Estimated by a model fitted to DFT

Q: What does estimated r2SCAN+rVV10 give for Fm-3m Al(111) on P4/mmm NbIr(101)?
A: The ideal work of separation is 4.2 J m-2.

Task: estimate the estimated r2SCAN+rVV10 result for ThNi2(10-10)/cadmium fluoride (111) (remark: this method failed a lab check: work of separation).
Answer: ideal work of separation 2 J m-2

Task: estimate the estimated r2SCAN+rVV10 result for GaO2H(100)/SrMg2N2(10-11).
Answer: ideal work of separation 1.3 J m-2

Q: What does estimated r2SCAN+rVV10 give for Mo(110) on BN(110) (zinc blende structure) (remark: this method failed its lab check)?
A: The ideal work of separation is 2.7 J m-2.

Q: What does estimated r2SCAN+rVV10 give for silver selenate (011)/manganese(II) fluoride (100)?
A: The ideal work of separation is 0.6 J m-2.

Q: What does estimated r2SCAN+rVV10 give for Fd-3m Ge(100) on I4/mcm RbN3(001)?
A: The ideal work of separation is 0.7 J m-2.

Task: estimate the estimated r2SCAN+rVV10 result for fcc cobalt(111)/boron subphosphide (01-12) (remark: this method failed a lab check: work of separation).
Answer: ideal work of separation 3.5 J m-2

Task: estimate the estimated r2SCAN+rVV10 result for Fm-3m SrF2(110) on Fm-3m ThO2(110).
Answer: ideal work of separation 1.9 J m-2

Task: estimate the estimated r2SCAN+rVV10 result for tungsten mononitride (0001)/rhenium(0001).
Answer: ideal work of separation 8 J m-2

Task: estimate the estimated r2SCAN+rVV10 result for R-3m PdCoO2(01-15) on Fd-3m MgCu2(111).
Answer: ideal work of separation 3.3 J m-2

Q: What does estimated r2SCAN+rVV10 give for F-43m NiMnSb(100) on Fm-3m TbAs(100)?
A: The ideal work of separation is 2.6 J m-2.

Task: estimate the estimated r2SCAN+rVV10 result for vanadium dihydride (111)/PrPt2(110).
Answer: ideal work of separation 2.4 J m-2

Q: What does estimated r2SCAN+rVV10 give for trititanium aluminide (0001)/strontium pyrotantalate (010) (remark: this method failed a lab check: work of separation)?
A: The ideal work of separation is 1.9 J m-2.

Q: What does estimated r2SCAN+rVV10 give for actinium dihydride (110)/lanthanum yttrium oxide (001) (remark: this method failed a lab check: work of separation)?
A: The ideal work of separation is 1.3 J m-2.

Task: estimate the estimated r2SCAN+rVV10 result for Fd-3m Si(100) on Pna21 BiInO3(100).
Answer: ideal work of separation 1.9 J m-2

Task: estimate the estimated r2SCAN+rVV10 result for sodium(110)/iridium monosilicide (010).
Answer: ideal work of separation 1.7 J m-2

Task: estimate the estimated r2SCAN+rVV10 result for P63/mmc K3As(0001) on Fm-3m CeO2(111).
Answer: ideal work of separation 0.7 J m-2

Q: What does estimated r2SCAN+rVV10 give for tin tungstate (010)/titanium dioxide (101) (I41/amd)?
A: The ideal work of separation is 0.4 J m-2.

Task: estimate the estimated r2SCAN+rVV10 result for neodymium monoselenide (100)/aluminum(100).
Answer: ideal work of separation 1.3 J m-2

Q: What does estimated r2SCAN+rVV10 give for iron(111)/thorium(IV) nitride (01-15) (remark: this method failed a lab check: work of separation)?
A: The ideal work of separation is 2.5 J m-2.

Task: estimate the estimated r2SCAN+rVV10 result for ruthenium aluminide (110) bonded to ZrO2-ended barium zirconate (001) (remark: this method failed a lab check: a work of adhesion's change between two substrates).
Answer: ideal work of separation 1.5 J m-2

Task: estimate the estimated r2SCAN+rVV10 result for P63/mmc NiAs(10-10) on R-3 Ba2BiSbO6(11-20) (remark: this method failed a lab check: work of separation).
Answer: ideal work of separation 0.8 J m-2

Task: estimate the estimated r2SCAN+rVV10 result for Pt3Sn(111) bonded to B-ended magnesium diboride (0001) (remark: this method has passed no lab check, and failed one on pairs that react).
Answer: ideal work of separation 3.4 J m-2

Q: What does estimated r2SCAN+rVV10 give for SrSn(010)/Bi2Te2Se(0001) (remark: this method failed a lab check: work of separation)?
A: The ideal work of separation is 0.7 J m-2.